Estimated by a model fitted to DFT

wurtzite GaN (space group P63mc), Ga vacancy directly beside an extra N atom between lattice sites
functional: surrogate HSE06
binding energy of the neutral pair: 4.8 eV

monoclinic HfO2, O_i defect next to Be on the Hf sublattice
functional: ML-estimated HSE06
remark: shallow levels aren't counted
location of ε(-1/-2) above the valence band edge: 1.97 eV

c-Si, complex of Cl at an interstitial site and Cu at an interstitial site at nearest-neighbour separation
functional: estimated HSE06
binding energy at E_F = the valence band's top: -0.06 eV

m-ZrO2, 1NN complex of the O_i defect with interstitial Mn
functional: surrogate HSE06
remark: shallow levels aren't counted
-2/-3 thermodynamic level (from VBM): 4.89 eV

3C-SiC, Ba_C-Ga_Si pair
functional: estimated HSE06
binding energy (positive if they attract) (Ba_C(+2) + Ga_Si(-1) → Ba_C–Ga_Si(+1)): 1.63 eV

2H-AlN, O on N's site next to interstitial O
functional: ML-estimated HSE06
remark: shallow levels aren't counted
transition level above valence band (+1/-1): 2.04 eV